Machine-learning estimates, not calculations

ML-r²SCAN+rVV10 run on Pm-3m MgAu(100) on P4/mmm TiAlN2(110) [rock salt (100)] finished: work of separation W_sep = 1.34 J/m2
ML-r²SCAN+rVV10 run on technetium(10-11)/ruthenium dioxide (110) interface finished: work of separation W_sep = 3.57 J/m2
ML-r²SCAN+rVV10 run on scandium trialuminide (110)/SmRh(110) interface finished: work of separation W_sep = 2.71 J/m2
ML-r²SCAN+rVV10 run on dirhodium phosphide (100)/rubidium azide (001) interface (remark: this method failed a lab check: work of separation) finished: work of separation W_sep = 1.22 J/m2
ML-r²SCAN+rVV10 run on LaZn(110)/CaPtO3(110) interface (remark: this method failed a lab check: work of separation) finished: work of separation W_sep = 4.86 J/m2
ML-r²SCAN+rVV10 run on trinickel silicide (111)/dicobalt silicide (101) interface finished: work of separation W_sep = 4.46 J/m2
ML-r²SCAN+rVV10 run on nickel ditelluride (0001)/PtCoO2(11-20) interface finished: work of separation W_sep = 1.42 J/m2
ML-r²SCAN+rVV10 run on Ru5Si3(010)/molybdenum mononitride (10-11) interface finished: work of separation W_sep = 3.54 J/m2
ML-r²SCAN+rVV10 run on Cmcm LaRh(010) on I4/mmm Y2BiO2(101) finished: work of separation W_sep = 1.23 J/m2
ML-r²SCAN+rVV10 run on cadmium(0001)/SnO2-ended barium stannate (001) (cubic perovskite type) (remark: this method failed a lab check: a work of adhesion's change between two substrates) finished: work of separation W_sep = 1.03 J/m2
ML-r²SCAN+rVV10 run on P213 CoSi(100) on P4/mmm Ba2Nb5O9(001) finished: work of separation W_sep = 1.86 J/m2
ML-r²SCAN+rVV10 run on C2/m CuAl(001) on P4/nmm CaHI(001) (remark: this method failed a lab check: work of separation) finished: work of separation W_sep = 0.41 J/m2